At the ML model of the study of a defect (r²SCAN+rVV10, against HSE06's band edges) level, C in an interstitial position (Cᵢ) in Sb₈O₉S₃ in P1̄ (remark: further charges may be stable) shows a defect's formation energy in mid-gap, under the growth that favours it of 3.42 eV.

At the ML-r²SCAN+rVV10 with HSE06 band edges level, a substitutional N impurity (N_Se) in selenium in P3₁21 (in the growth environment that most promotes this defect) (remark: further charges may be stable) shows a formation energy with Fermi level in mid gap of 3.37 eV.

At the ML-r²SCAN+rVV10 with HSE06 band edges level, In substituting for Cd (In_Cd) in Cd₃Te₂Se in Cc (in the growth environment that most promotes this defect) (remark: further charges may be stable) shows a formation energy with Fermi level in mid gap of -0.17 eV.

At the ML-r²SCAN+rVV10 with HSE06 band edges level, Er substituting for Zr (Er_Zr) in zirconium disulfide in R3̄m (in the growth environment that most promotes this defect) (remark: further charges may be stable) shows a formation energy with Fermi level in mid gap of 1.00 eV.

According to an ML model of the study of a defect (r²SCAN, against HSE06's band edges), Al on Si's site in SiC in P63mc (remark: further charges may be stable) has a defect's formation energy in mid-gap, under the growth that favours it of 0.67 eV.

At the ML-r²SCAN with HSE06 band edges level, Si substituting for Al (Si_Al) in Al₄CoO₇ in Pmn2₁ (in the growth environment that most promotes this defect) (remark: further charges may be stable) shows a formation energy with Fermi level in mid gap of 0.14 eV.

At the ML-r²SCAN with HSE06 band edges level, antisite Zn on the Mg sublattice (Zn_Mg) in MgBe₂Zn₂Te₅ in P1̄ (in the growth environment that most promotes this defect) (remark: further charges may be stable) shows a formation energy with Fermi level in mid gap of -0.07 eV.

According to ML-r²SCAN+rVV10 with HSE06 band edges, a Cd interstitial (Cdᵢ) in Cd₃Se₂Cl₂ in I2₁3 (in the growth environment that most promotes this defect) (remark: further charges may be stable) has a formation energy with Fermi level in mid gap of -0.33 eV.

According to ML-r²SCAN with HSE06 band edges, a vacant Cs site (Va_Cs) in CsCu₃Te₂ in C2/m (in the growth environment that most promotes this defect) (remark: further charges may be stable) has a formation energy with Fermi level in mid gap of -0.32 eV.

According to ML-r²SCAN with HSE06 band edges, S substituting for O (S_O) in SrZr(PO₄)₂ in P1̄ (in the growth environment that most promotes this defect) (remark: further charges may be stable) has a formation energy with Fermi level in mid gap of 1.12 eV.

At the ML-r²SCAN+rVV10 with HSE06 band edges level, Cl substituting for Te (Cl_Te) in ordered Mg₀.₁₂₅Cd₀.₈₇₅Te in F4̄3m (in the growth environment that most promotes this defect) (remark: further charges may be stable) shows a formation energy with Fermi level in mid gap of 0.63 eV.

At the ML-r²SCAN with HSE06 band edges level, Li substituting for Mg (Li_Mg) in magnesium titanate in R3̄ (in the growth environment that most promotes this defect) (remark: further charges may be stable) shows a formation energy with Fermi level in mid gap of 0.33 eV.

According to ML-r²SCAN with HSE06 band edges, Ba substituting for Zn (Ba_Zn) in zinc selenide in F4̄3m (in the growth environment that most promotes this defect) (remark: further charges may be stable) has a formation energy with Fermi level in mid gap of 2.54 eV.

At the ML-r²SCAN+rVV10 with HSE06 band edges level, Tb substituting for Al (Tb_Al) in CuHg₂AlSe₄ in I4̄ (in the growth environment that most promotes this defect) (remark: further charges may be stable) shows a formation energy with Fermi level in mid gap of 1.17 eV.

At the ML model of the study of a defect (r²SCAN, against HSE06's band edges) level, Li substituting for Zn (Li_Zn) in ordered Hg₀.₂₅Zn₀.₇₅O in Pmn2₁ (remark: further charges may be stable) shows a defect's formation energy in mid-gap, under the growth that favours it of 1.21 eV.

According to ML-r²SCAN with HSE06 band edges, a vacant O site (Va_O) in Ga₄ZrO₈ in C2/m (in the growth environment that most promotes this defect) (remark: further charges may be stable) has a formation energy with Fermi level in mid gap of 0.18 eV.

According to ML-r²SCAN with HSE06 band edges, Zr substituting for La (Zr_La) in lanthanum fluoride in P6₃/m (in the growth environment that most promotes this defect) (remark: further charges may be stable) has a formation energy with Fermi level in mid gap of -1.15 eV.

According to ML-r²SCAN with HSE06 band edges, Cd substituting for Mg (Cd_Mg) in Mg₂ZnSeS₂ in Cmc2₁ (in the growth environment that most promotes this defect) (remark: further charges may be stable) has a formation energy with Fermi level in mid gap of 0.02 eV.

According to ML-r²SCAN+rVV10 with HSE06 band edges, C substituting for Te (C_Te) in Cu₂HgSiTe₄ in I4̄2m (in the growth environment that most promotes this defect) (remark: further charges may be stable) has a formation energy with Fermi level in mid gap of 3.82 eV.

At the ML model of the study of a defect (r²SCAN, against HSE06's band edges) level, H in an interstitial position (Hᵢ) in SrNdAlGeO₆ in P4₂/m (remark: further charges may be stable) shows a defect's formation energy in mid-gap, under the growth that favours it of 1.64 eV.

At the ML-r²SCAN with HSE06 band edges level, I substituting for Se (I_Se) in cesium selenide in Fm3̄m (in the growth environment that most promotes this defect) (remark: further charges may be stable) shows a formation energy with Fermi level in mid gap of -0.54 eV.

At the ML-r²SCAN with HSE06 band edges level, Al on Mg's site in Ag2MgSiSe3S in Cm (in the growth that favours it most) (remark: further charges may be stable) shows a formation energy with Fermi level in mid gap of 0.81 eV.

At the ML-r²SCAN+rVV10 with HSE06 band edges level, antisite Mg on the Si sublattice (Mg_Si) in MgZnSi₂P₄ in P222₁ (in the growth environment that most promotes this defect) (remark: further charges may be stable) shows a formation energy with Fermi level in mid gap of 1.72 eV.

At the ML-r²SCAN+rVV10 with HSE06 band edges level, a vacant Te site (Va_Te) in La₃BiTe₃ in R3̄ (in the growth environment that most promotes this defect) (remark: further charges may be stable) shows a formation energy with Fermi level in mid gap of 1.17 eV.

At the ML-r²SCAN with HSE06 band edges level, Sn substituting for Bi (Sn_Bi) in Bi₂S₆O₂₁ in P1̄ (in the growth environment that most promotes this defect) (remark: further charges may be stable) shows a formation energy with Fermi level in mid gap of 0.86 eV.

According to an ML model of the study of a defect (r²SCAN+rVV10, against HSE06's band edges), H in an interstitial position (Hᵢ) in ordered In₀.₇₅Ga₀.₂₅Sb in P4̄3m (remark: further charges may be stable) has a defect's formation energy in mid-gap, under the growth that favours it of 1.73 eV.

At the ML-r²SCAN with HSE06 band edges level, Pm substituting for Ge (Pm_Ge) in Hf₃GeO₈ in I4̄2m (in the growth environment that most promotes this defect) (remark: further charges may be stable) shows a formation energy with Fermi level in mid gap of 1.04 eV.

At the ML model of the study of a defect (r²SCAN, against HSE06's band edges) level, H in an interstitial position (Hᵢ) in titanium dioxide in Pbca (remark: further charges may be stable) shows a defect's formation energy in mid-gap, under the growth that favours it of -0.37 eV.

According to an ML model of the study of a defect (r²SCAN, against HSE06's band edges), La substituting for Ba (La_Ba) in orthorhombic perovskite barium hafnium sulfide (remark: further charges may be stable) has a defect's formation energy in mid-gap, under the growth that favours it of -1.03 eV.

According to an ML model of the study of a defect (r²SCAN, against HSE06's band edges), H in an interstitial position (Hᵢ) in tetragonal dysprosium niobate (remark: further charges may be stable) has a defect's formation energy in mid-gap, under the growth that favours it of 0.96 eV.

At the ML model of the study of a defect (r²SCAN, against HSE06's band edges) level, Co substituting for Al (Co_Al) in ordered Ga₀.₇₅Al₀.₂₅P in I4̄2m (remark: further charges may be stable) shows a defect's formation energy in mid-gap, under the growth that favours it of 1.22 eV.

According to ML-r²SCAN with HSE06 band edges, antisite Ag on the Si sublattice (Ag_Si) in Ag₃SiP₇ in P2₁/m (in the growth environment that most promotes this defect) (remark: further charges may be stable) has a formation energy with Fermi level in mid gap of 1.20 eV.